Compound & Space group & Case & Functional & Remark & Result \\
\hline
F-terminated diamond (110) covered by niobium monosulfide & - & - & ML-r²SCAN & - & interface energy -4.39 J m⁻² \\
CsNaTe & P4/nmm & N on Te's site & ML-r2SCAN+rVV10 with HSE06 band edges & further charges may be stable & ε(0/−1) − Ev 2.48 eV \\
film of Fm-3m yttrium nitride (100) on Pna21 cadmium diphosphide (100) & - & - & ML-r2SCAN+rVV10 with HSE06 band edges & - & valence band offset (YN relative to CdP2) -0.09 eV \\
Sc6Nb2C7 (scandium niobium carbide) & C2 & - & ML-r²SCAN & - & estimated bandgap 0.00 eV \\